ML-HSE06 hybrid DFT predicts that a (11$\bar{1}$)-oriented gadolinium pyrogermanate surface [P1, no. 1] (from the bulk band edges) has an ionization energy of 8.04 eV.
ML-HSE06 hybrid DFT predicts that the (001) surface of Ag2NiVS4 [P-42m] (from the bulk band edges) has an ionization energy of 5.11 eV.
ML-r2SCAN meta-GGA gives a (101)-oriented GdMgScO$_{4}$ surface [Pnma, no. 62] (from the bulk band edges) an ionization energy of 5.40 eV.
ML-HSE06 hybrid DFT gives a (011)-oriented BaTeSe$_{3}$ surface [Pnma, no. 62] (from the bulk band edges) an ionization energy of 5.15 eV.
ML-r²SCAN+rVV10 predicts that a (110)-oriented Pb$_{3}$SiTe$_{4}$ surface [Pm$\bar{3}$m, no. 221] (from the bulk band edges) has an ionization energy of 4.00 eV.
ML-r²SCAN+rVV10 gives a (31$\bar{1}$)-oriented NaAsTe$_{2}$ surface [C2/c, no. 15] (from the bulk band edges) an ionization energy of 4.89 eV.
ML-r2SCAN meta-GGA gives the (001) surface of CuZrO3 [Imma] (from the bulk band edges) an ionization energy of 6.26 eV.
ML-r²SCAN+rVV10 predicts that a (01$\bar{1}$)-oriented AlGa$_{2}$TeAsSe$_{2}$ surface [P$\bar{1}$, no. 2] (from the bulk band edges) has an ionization energy of 5.65 eV.
ML-HSE06 hybrid DFT predicts that a (110)-oriented Mg$_{4}$V$_{6}$ON$_{12}$ surface [I$\bar{4}$3m, no. 217] (from the bulk band edges) has an ionization energy of 6.44 eV.
ML-HSE06 hybrid DFT gives a (2$\bar{1}$0)-oriented K$_{5}$TlZnGa$_{2}$Cl$_{14}$ surface [P1, no. 1] (from the bulk band edges) an ionization energy of 7.45 eV.
ML-HSE06 hybrid DFT predicts that a (01$\bar{1}$2)-oriented K$_{2}$NaCrF$_{6}$ surface [R$\bar{3}$m, no. 166] (from the bulk band edges) has an ionization energy of 6.19 eV.
ML-HSE06 hybrid DFT predicts that a (110)-oriented NaLiGa$_{2}$Te$_{4}$ surface [I$\bar{4}$, no. 82] (from the bulk band edges) has an ionization energy of 5.69 eV.
ML-HSE06 hybrid DFT predicts that a (001)-oriented silver diphosphide surface [P2$_{1}$/c, no. 14] (from the bulk band edges) has an ionization energy of 5.05 eV.
ML-r2SCAN meta-GGA gives a (10$\bar{1}$1)-oriented magnesium hexafluorostannate surface [R$\bar{3}$, no. 148] (from the bulk band edges) an ionization energy of 11.29 eV.
ML-HSE06 hybrid DFT gives a (101)-oriented Gd$_{4}$Cu$_{2}$O surface [I4/mmm, no. 139] (from the bulk band edges) an ionization energy of 3.40 eV.
ML-HSE06 hybrid DFT predicts that a (101)-oriented RbCaAsO$_{4}$ surface [Pnma, no. 62] (from the bulk band edges) has an ionization energy of 6.31 eV.
ML-r2SCAN meta-GGA gives a (100)-oriented Na$_{2}$CdF$_{4}$ surface [P2$_{1}$/c, no. 14] (from the bulk band edges) an ionization energy of 7.19 eV.
ML-HSE06 hybrid DFT predicts that a (21$\bar{1}$)-oriented Na$_{2}$PrIO$_{6}$ surface [P$\bar{1}$, no. 2] (from the bulk band edges) (remark: 4f levels left out) has an ionization energy of 7.19 eV.
ML-HSE06 hybrid DFT gives a (012)-oriented MgTiN$_{2}$ surface [Pmmn, no. 59] (from the bulk band edges) an ionization energy of 4.72 eV.
ML-HSE06 hybrid DFT gives a (110)-oriented RbLiHgSe$_{2}$ surface [I$\bar{4}$m2, no. 119] (from the bulk band edges) an ionization energy of 5.03 eV.
ML-r2SCAN meta-GGA gives a (110)-oriented Zn$_{2}$Pt$_{3}$S$_{6}$O$_{2}$ surface [C2/m, no. 12] (from the bulk band edges) an ionization energy of 6.12 eV.
ML-r²SCAN+rVV10 predicts that a (010)-oriented osmium oxide tetrafluoride surface [P2$_{1}$2$_{1}$2$_{1}$, no. 19] (from the bulk band edges) has an ionization energy of 8.41 eV.
ML-r²SCAN+rVV10 gives the (010) surface of SrSc2Se4 [P1] (from the bulk band edges) an ionization energy of 5.21 eV.
ML-HSE06 hybrid DFT gives a (001)-oriented SrGa$_{4}$O$_{7}$ surface [C2/c, no. 15] (from the bulk band edges) an ionization energy of 7.52 eV.
ML-HSE06 hybrid DFT gives a (001)-oriented Na$_{2}$NpF$_{8}$ surface [I4/mmm, no. 139] (from the bulk band edges) an ionization energy of 9.84 eV.
ML-HSE06 hybrid DFT gives a (311)-oriented RaGd$_{2}$PdO$_{5}$ surface [P4/mbm, no. 127] (from the bulk band edges) an ionization energy of 5.20 eV.
ML-r2SCAN meta-GGA gives the (011) surface of YLiHfS4 [Imma] (from the bulk band edges) an ionization energy of 4.95 eV.
ML-r2SCAN meta-GGA gives a (211)-oriented gallium fluoride surface [P4/mbm, no. 127] (from the bulk band edges) an ionization energy of 11.57 eV.
ML-r2SCAN meta-GGA predicts that a (021)-oriented Hg$_{2}$Ti$_{3}$O$_{8}$ surface [C2/c, no. 15] (from the bulk band edges) has an ionization energy of 7.17 eV.
ML-r2SCAN meta-GGA predicts that the (105) surface of ErVO4 [I41/amd] (from the bulk band edges) (remark: 4f levels left out) has an ionization energy of 7.99 eV.
ML-HSE06 hybrid DFT predicts that the (001) surface of GdCO [C2/m] (from the bulk band edges) has an ionization energy of 6.75 eV.
ML-HSE06 hybrid DFT gives a (20$\bar{1}$)-oriented Gd$_{2}$Pb$_{2}$O$_{7}$ surface [C2/m, no. 12] (from the bulk band edges) an ionization energy of 7.37 eV.